Surrogate-model predictions for real and hypothetical materials (not simulated directly)

Calculations on ErNi2Si2 (I4/mmm) with ML-r²SCAN yield a reflectance (633 nm) of 49 %.
Calculations on LuCuAl (Pnma) with ML-r²SCAN yield a reflectance (633 nm) of 60 %.
With ML-r²SCAN, we obtain for Y3Mg2RhPd2N (Amm2) a reflectance (633 nm) of 52 %.
With ML-r²SCAN, we obtain for CaPt8Ga4 (I4/mmm) a reflectance (633 nm) of 58 %.
Calculations on NbPd2Pt2N (P212121) with ML-r²SCAN yield a reflectance (633 nm) of 55 %.
Calculations on Ca4Ce14Ni6Pd7 (Pm) with ML-r²SCAN yield a reflectance (633 nm) of 56 %.
With ML-r²SCAN, we obtain for Sc2PtAuGe2 (P3m1) a reflectance (633 nm) of 48 %.
Calculations on Na7CaAl3CdIn (I4mm) with ML-r²SCAN yield a reflectance (633 nm) of 65 %.